Learned estimates of DFT results for known or invented materials (not simulated directly)

According to ML-r2SCAN+rVV10 with HSE06 band edges, a Pnnm PtGe2 (101)/R-3m Sr3P2O8 (01-12) stack (remark: this method failed a lab check) has an n-type Schottky barrier of 3.51 eV.

According to ML-r2SCAN+rVV10 with HSE06 band edges, an I4/mcm CoSn2 (110)/I222 Ag2BaSnSe4 (010) stack (remark: this method failed a lab check) has an n-type Schottky barrier of 0.71 eV.